{"compound": "monoclinic Ti3Ru3GeP2", "space_group": "Cm, No. 8", "method": "ML-r²SCAN+rVV10", "modulus of rigidity (G) [GPa]": 106}
{"compound": "tetragonal Ba3In2O5F2", "space_group": "I4/mmm, No. 139", "method": "ML-r²SCAN+rVV10", "modulus of rigidity (G) [GPa]": 41.2}
{"compound": "Al3In3Cu6SiS13", "space_group": "P-1", "method": "ML-r²SCAN+rVV10", "modulus of rigidity (G) [GPa]": 28.9}
{"compound": "cubic DyIn2Co5Si4", "space_group": "Fm-3m, No. 225", "method": "ML-DFT-r2SCAN", "modulus of rigidity (G) [GPa]": 90}
{"compound": "orthorhombic MgRu2Te5", "space_group": "Pmn21, No. 31", "method": "ML-DFT-r2SCAN", "modulus of rigidity (G) [GPa]": 52}
{"compound": "monoclinic U5Bi2O12", "space_group": "C2/m, No. 12", "method": "ML-r²SCAN+rVV10", "modulus of rigidity (G) [GPa]": 56}
{"compound": "orthorhombic P3N5", "space_group": "Pna21, No. 33", "method": "ML-DFT-r2SCAN", "modulus of rigidity (G) [GPa]": 91}
{"compound": "H15C13", "space_group": "P-1", "method": "ML-DFT-r2SCAN", "modulus of rigidity (G) [GPa]": 4.86}
{"compound": "tetragonal In4Se3S3", "space_group": "I41md, No. 109", "method": "ML-DFT-r2SCAN", "modulus of rigidity (G) [GPa]": 12.1}
{"compound": "Ba2CaSc2Ce3O12", "space_group": "Amm2", "method": "ML-DFT-r2SCAN", "modulus of rigidity (G) [GPa]": 66}
{"compound": "orthorhombic RhPdP", "space_group": "Fdd2, No. 43", "method": "ML-r²SCAN+rVV10", "modulus of rigidity (G) [GPa]": 54}
{"compound": "hexagonal ZrIn3CoCu5Pt12", "space_group": "P-6m2, No. 187", "method": "ML-DFT-r2SCAN", "modulus of rigidity (G) [GPa]": 66}